Machine-learning estimates, not calculations

Crystal & Functional & Remark & Work of separation [J/m²] \\
\hline
hexagonal NiSb(10$\bar{1}$1) on orthorhombic Ag$_{3}$Sn(001) & surrogate r²SCAN+rVV10 & - & 1.91 \\
Cmcm VB(010) on Ccce AuSn4(010) & surrogate r²SCAN+rVV10 & - & 3.28 \\
tetragonal MoSi$_{2}$(101) on wolframite-type InNbO$_{4}$(110) & surrogate r²SCAN+rVV10 & this method failed a lab check: work of separation & 1.64 \\
Mn5Si3-type Y$_{5}$Si$_{3}$(0001) on trigonal CaCd$_{2}$P$_{2}$(0001) & surrogate r²SCAN+rVV10 & this method failed a lab check: work of separation & 2 \\
TiO$_{2}$(100) (P4$_{2}$/mnm) on monoclinic Te$_{2}$O$_{5}$(10$\bar{1}$) & surrogate r²SCAN+rVV10 & - & 0.7 \\
Fm-3m TbN(100) on P-3m1 Ge2As2Te5(0001) & surrogate r²SCAN+rVV10 & - & 0.61 \\
P63/mmc Re(0001) on Imma BaPbO3(121) & surrogate r²SCAN+rVV10 & this method failed a lab check: work of separation & 3.46 \\
P-62m Pt2Ge(10-10) on P42/mnm MgF2(100) & surrogate r²SCAN+rVV10 & this method failed a lab check: work of separation & 0.35 \\
C2/m CuAl(001) on Pm-3m VTc(111) & surrogate r²SCAN+rVV10 & - & 4.46 \\
litharge-type SnO(001)/CuZn(110) interface & surrogate r²SCAN+rVV10 & this method failed a lab check: a work of adhesion's change between two substrates & 0.81 \\
P4/nmm Ta2Se(001) on P41212 Ti5Si4(101) & surrogate r²SCAN+rVV10 & - & 1.09 \\
TaN(11$\bar{2}$0) (P$\bar{6}$2m) on body-centered cubic Ta(110) & surrogate r²SCAN+rVV10 & - & 4.85 \\
face-centered cubic Rh(111) on tetragonal TiAl(001) & surrogate r²SCAN+rVV10 & - & 6.33 \\
tetragonal PbClF(001) on tetragonal Bi$_{2}$O$_{2}$Se(101) & surrogate r²SCAN+rVV10 & - & 0.28 \\
B32 LiGa(111) on trigonal Ta$_{2}$C(01$\bar{1}$1) & surrogate r²SCAN+rVV10 & - & 2 \\
cubic LaPt$_{2}$(111) on hexagonal YCu$_{5}$(10$\bar{1}$0) & surrogate r²SCAN+rVV10 & - & 2.74 \\